At the ML-r2SCAN+U level, Ag₃CrBr₂F₆ (P1̄, No. 2) shows a predicted band-gap energy of 0.00 eV.